{"formula": "ZnSO4", "sg": "Cmcm", "case": "(131) surface", "xc": "an ML model of the study of adsorption in HSE06 (starting from r2SCAN's structures)", "adsorption energy of H2O by HSE06 [eV]": -0.97}
{"formula": "Hf2MnS4", "sg": "C2/m, no. 12", "xc": "ML-r2SCAN", "estimated band gap [eV]": 0.00}